Throughout this document, values are a machine-learned model's estimates of what the named functional would produce, not calculations or measurements. Some random noise has been added.

With ML-HSE06, the interstitial binding energy (relative to the existing neutral cluster and a distant neutral interstitial, positive if bound) for Hf at an interstitial site attached to a vacancy decorated with three As on adjacent substitutional sites in Ge is 2.4 eV.
As for a complex of one vacancy and one P and three Be on adjoining lattice sites in diamond-cubic germanium (Fd-3m), the total neutral-cluster binding energy with ML-HSE06 comes out at about 3.2 eV.
[ML-HSE06] The association energy (neutral defects, positive = bound) for the (Sc_i + Pd_i) complex in diamond cubic silicon is 1.02 eV.
The pair binding energy (neutral pair from neutral constituents, energy cost of separating the pair) for the arsenic–nitrogen complex (AsGe–NSi) in zinc-blende SiGe (an ordered alloy), according to ML-HSE06, is about 1.40 eV.
Note that the ML-HSE06 E_b (positive if bound) for neutral defects for a vacancy of Si next to Cd on Si's site in zinc-blende SiGe (F-43m, an ordered alloy) is 1.9 eV.
For a magnesium–scandium defect pair ($\mathrm{Mg_{Si}}$–$\mathrm{Sc_{i}}$) in zincblende Si$_{0.5}$Ge$_{0.5}$ (F$\bar{4}$3m, ordered alloy phase), the ML-HSE06 pairing energy (positive = bound) for neutral defects is 2.50 eV.
Our ML-HSE06 estimate of the overall cluster binding energy (all species neutral, positive when more stable than the fully separated parts) for a vacancy with two Te on neighbouring lattice sites in α-Ge is 4.77 eV.
System: an extra H atom between lattice sites held at a single Sb3V defect in diamond cubic Si (Fd-3m); functional: ML-HSE06; incremental binding energy (separate cluster and interstitial minus the combined complex, all neutral): 2.6 eV.
Note on Zr on Ge's site next to interstitial Cu in diamond-cubic Ge (Fd-3m): binding energy (positive if they attract) (between neutral defects) with ML-HSE06 is 2.27 eV.
The E_bind (neutral pair from neutral constituents, energy cost of separating the pair) that ML-HSE06 assigns to substitutional Mo complexed with substitutional Ti in α-Ge is 0.7 eV.
Turning to an extra Cl atom between lattice sites attached to a complex of one vacancy and three Al on adjoining lattice sites in diamond-cubic Ge (Fd-3m) (remark: all defects neutral), the ML-HSE06 interstitial-to-cluster binding energy amounts to 4.3 eV.
For the binding energy (positive if they attract) (between neutral defects) for a zinc–barium defect pair (Zn_Ge–Ba_Ge) in α-Ge, the ML-HSE06 value is about 1.5 eV.
The ML-HSE06 prediction for the E$_{b}$ (neutral defects, positive means attraction) of the Pd$_\text{i}$–Y$_\text{Ge}$ complex in zinc blende SiGe (ordered alloy) is 2.0 eV.
The ML-HSE06 prediction for the attachment energy (one extra neutral interstitial joining a neutral cluster, positive if bound) of the complex formed when interstitial O joins a complex of one vacancy and three As on adjoining lattice sites in diamond cubic Si (No. 227) is 1.05 eV.
Here the pair binding energy (positive = bound) for neutral defects for a complex of a Cu substitutional and an Au interstitial in diamond-cubic Ge (Fd-3m) is given by ML-HSE06 as 1.8 eV.
If ML-HSE06 is used for strontium at the silicon position adjacent to a vanadium interstitial defect in zinc-blende SiGe (F$\bar{4}$3m, ordered alloy), the resulting complex binding energy for neutral pair from neutral constituents (positive = bound) is about 2.0 eV.
The table lists the ML-HSE06 incremental interstitial binding energy for the O interstitial trapped by a complex of one vacancy and two S on adjoining lattice sites in diamond-cubic Ge (Fd-3m) (remark: all defects neutral) as 2.2 eV.
